ML estimates for real and hypothetical materials (not simulated directly).

ML-r²SCAN+rVV10 gives WC-terminated ζ-Fe2N-structured W2C(110) covered by Al(111) (remark: this method failed a lab check) a contact angle of 0 degrees.

ML-r²SCAN+rVV10 gives NiAl(110) on Sr-ended SrZrO3(010) (orthorhombic perovskite structure) (remark: this method failed a lab check) a contact angle of 116 degrees.

ML-r²SCAN+rVV10 predicts that anti-CdI2-structured Nb2C(01−12) covered by Al(001) (remark: this method failed a lab check) has a contact angle of 0 degrees.

ML-r²SCAN+rVV10 predicts that Hf-terminated aluminium diboride-structured HfB2(0001) covered by Rh(001) (remark: this method failed a lab check) has a contact angle of 7 degrees.

ML-r²SCAN+rVV10 gives AgMg(110) on MoC(10−10) (tungsten carbide structure) (remark: this method failed a lab check) a contact angle of 0 degrees.

ML-r²SCAN+rVV10 gives Nb-terminated aluminium diboride-structured NbB2(0001) covered by Mo(110) (remark: this method failed a lab check) a contact angle of 48 degrees.

ML-r²SCAN+rVV10 predicts that B-type pentoxide-structured Nb2O5(111) covered by Ti(0001) (remark: this method failed a lab check) has a contact angle of 53 degrees.

ML-r²SCAN+rVV10 gives AgMg(110) on Al2O3(0001) (corundum structure) (remark: this method failed a lab check) a contact angle of 75 degrees.

ML-r²SCAN+rVV10 gives spinel-structured MgAl2O4(001) covered by Ag(001) (remark: this method failed a lab check) a contact angle of 120 degrees.

ML-r²SCAN+rVV10 gives TaN(001) (rock salt type) covered by Y(0001) (remark: this method failed a lab check) a contact angle of 0 degrees.

ML-r²SCAN+rVV10 gives orthorhombic perovskite-structured LaGaO3(120) covered by Ni(001) (remark: this method failed a lab check) a contact angle of 114 degrees.

ML-r²SCAN+rVV10 gives X2 oxyorthosilicate-structured Y2SiO5(−111) covered by Tl(0001) (remark: this method failed a lab check) a contact angle of 77 degrees.